Neural-network predictions

compound & symmetry & functional & ionic part of the relative permittivity \\
\hline
Sc(NO3)3 & Cc & ML-DFT (r2SCAN) & 2.98 \\
K5Rb3Na6Ta3Cl26 & P-1 & ML-r²SCAN+rVV10 and HSE06 & 3.15 \\
P4MgO8 & P-1 & ML-DFT (r2SCAN) & 2.84 \\
NbTe2Br2 & P-1 & ML-r²SCAN and r²SCAN+rVV10 & 2.14 \\
Y3CuO6 & P-1 & ML-r²SCAN+U and HSE06 & 10.2 \\
LiBa4Si4N8F & P4nc & ML-DFT (r2SCAN) & 9.4 \\
KRb3Si4As4 & P3m1 & ML-r²SCAN and r²SCAN+rVV10 & 2.47 \\
orthorhombic perovskite lanthanum chromite & - & ML-r²SCAN+U and HSE06 & 17.3 \\
CaZnSi2O6 & C2/c & ML-DFT (r2SCAN) & 5.9 \\
CaZr(H2PO2)6 & R-3 & ML-r²SCAN and r²SCAN+rVV10 & 2.53 \\
K2In2B2As4O16(OH)2 & P-1 & ML-DFT (r2SCAN) & 4.09 \\
Sr2Th4Te5Se5 & P-4b2 & ML-r²SCAN and r²SCAN+rVV10 & 12.7 \\
TlGdS2 & R-3m & ML-r²SCAN+rVV10 and HSE06 & 15.4 \\
AsVO4 & P2/c & ML-r²SCAN+U and HSE06 & 21.6 \\
Ra5Nb4O15 & P-3m1 & ML-DFT (r2SCAN) & 57 \\
NaMnVO4 & Pnma & ML-r²SCAN+U and HSE06 & 8.0 \\
Sr6GdCu6SbO16 & P1 & ML-DFT (r2SCAN) & 10.7 \\
AuSeO3 & P21/m & ML-r²SCAN and r²SCAN+rVV10 & 2.40 \\
Pr2Nd4Ti6O21 & Fd-3m & ML-DFT (r2SCAN) & 126 \\
Al2CS & R-3m & ML-DFT (r2SCAN) & 3.32 \\
YZr3Rh3PtSb4 & R3m & ML-DFT (r2SCAN) & 6.3 \\
Cr2NbV3(PO4)6 & P1 & ML-PBEsol+U & 5.3 \\
PrNd2O3F3 & Ima2 & ML-DFT (r2SCAN) & 11.7 \\
BSeF & C2/m & ML-r²SCAN and r²SCAN+rVV10 & 1.12 \\
Hg7Ge7Te20 & P6522 & ML-r²SCAN and r²SCAN+rVV10 & 6.1 \\
Ga3TeS3Cl & R3m & ML-DFT (r2SCAN) & 2.86 \\
MgSe2 & Pa-3 & ML-DFT (r2SCAN) & 3.54 \\
BaPr2MgO5 & I4/mcm & ML-DFT (r2SCAN) & 21.4 \\
YBO2Te & Cmc2_1 & ML-DFT (r2SCAN) & 4.9 \\
H2GeSe3 & Cc & ML-DFT (r2SCAN) & 1.94 \\
C10H6PtN4NiS4 & P42/mmc & ML-r²SCAN+U+rVV10 and HSE06 & 0.50 \\
CsYS2 & R-3m & ML-r²SCAN and r²SCAN+rVV10 & 6.8 \\